A fitted model's guesses for real and hypothetical materials (not simulated directly).

ML-r2SCAN gives amorphous SiO2/HfO2 with an oxide layer of 50% La and 50% Sn, at 3.6×10¹⁴ cations/cm² (remark: a learned potential made the glass; this method failed a lab check; the HfO2 is largely crystalline) a threshold shift of -0.366 V.
ML-r²SCAN with HSE06 band edges gives the point defect Sn_{In} in orthorhombic HfIn2O5 in Cmcm (remark: further charges may be stable) a transition level above valence band (+1/0) of 3.83 eV.
ML-r2SCAN predicts that tetragonal Pt5TiAs in P4/mmm has a bulk modulus of 217 GPa.
ML-r2SCAN predicts that a dilute Sn solute in Ga in P63/mmc has a heat of solution from its element of 0.70 eV.